Values estimated by a neural network for materials that may not exist:

ML-r²SCAN run on Fe14La2C (No. 136) finished: resistivity ρ at 300 K = 62 μΩ cm
an ML model of a dielectric-dependent hybrid + SOC run on Ba0.5Pb0.5SnO3/PbTiO3 grown on Sr0.5Pb0.5HfO3(001) (remark: this method failed a lab check) finished: barrier height for holes going from the first layer to the second layer = -1.0 eV
ML-r2SCAN+rVV10 run on Lu2Se2S (No. 122) finished: E_form = -2.1 eV atom⁻¹
ML-r²SCAN run on (310)-oriented Zn2BeMg2Se5 surface (No. 5) finished: ionization potential = 6.2 eV
ML-RPBE run on ScSn3Bi2Te4 (I4/mmm), (116) surface finished: DFT-RPBE adsorption energy E_ads of H = 0.3 eV
ML-r²SCAN run on Al–In–O glass (25.2 at.% Al, 14.8 at.% In and 60 at.% O) (remark: a learned potential made the glass) finished: static relative permittivity = 11
ML-r²SCAN run on SrCo2(TeO3)2Cl2 (P21) finished: incompressibility = 46 GPa
ML-r2SCAN+rVV10 with HSE06 band edges run on Pbcm PbO(100) on I-42d CuAlS2(101) finished: barrier height for holes going from the film to the substrate = 0.4 eV